A fitted model's guesses for materials that may not exist.

ML-DFT-r2SCAN run on intermetallic ZnCo4Ga3 (P4/mmm) finished: interband part of Im ε(ω) at a photon energy of 5 eV = 9.7